{"formula": "Al3AgCu2", "sg": "P-3m1", "xc": "ML-r²SCAN", "solar absorptance of an opaque sample [%]": 27.4}
{"formula": "Ca2Cu4Ir3Rh3", "sg": "P6/mmm", "xc": "ML-r²SCAN", "solar absorptance of an opaque sample [%]": 33.3}
{"formula": "Sr2CuZn7", "sg": "P-4m2", "xc": "ML-r²SCAN", "solar absorptance of an opaque sample [%]": 23.2}
{"formula": "GaCo8", "sg": "I4/mmm", "xc": "ML-r²SCAN", "solar absorptance of an opaque sample [%]": 30.6}
{"formula": "Ca2ZrAlN4", "sg": "P2/m", "xc": "ML-r²SCAN", "solar absorptance of an opaque sample [%]": 71.4}
{"formula": "Cu6Ag2Ge9Te3", "sg": "R3", "xc": "ML-r²SCAN+rVV10", "solar absorptance of an opaque sample [%]": 42.3}
{"formula": "LaInGa", "sg": "Imma", "xc": "ML-r²SCAN", "solar absorptance of an opaque sample [%]": 48.2}
{"formula": "ZrInAl2", "sg": "P4/mmm", "xc": "ML-r²SCAN", "solar absorptance of an opaque sample [%]": 37.6}
{"formula": "Y3AlNi9SnPt2", "sg": "Cmm2", "xc": "ML-r²SCAN", "solar absorptance of an opaque sample [%]": 37.0}
{"formula": "Mg2Ir3Al2", "sg": "R-3m", "xc": "ML-r²SCAN", "solar absorptance of an opaque sample [%]": 37.4}
{"formula": "Ca2Ag3Ga4As", "sg": "P-4m2", "xc": "ML-r²SCAN", "solar absorptance of an opaque sample [%]": 34.8}
{"formula": "NbCa3N2", "sg": "P63/mmc", "xc": "ML-r²SCAN", "solar absorptance of an opaque sample [%]": 60.2}
{"formula": "LiIrCuGa", "sg": "F-43m", "xc": "ML-r²SCAN", "solar absorptance of an opaque sample [%]": 31.8}
{"formula": "SrCa3Al2Si4Sn6", "sg": "R-3m", "xc": "ML-r²SCAN", "solar absorptance of an opaque sample [%]": 52.0}
{"formula": "La3Al3SiSb6Pt14", "sg": "P4mm", "xc": "ML-r²SCAN", "solar absorptance of an opaque sample [%]": 43.2}
{"formula": "Co2GaB", "sg": "Pmm2", "xc": "ML-r²SCAN", "solar absorptance of an opaque sample [%]": 47.1}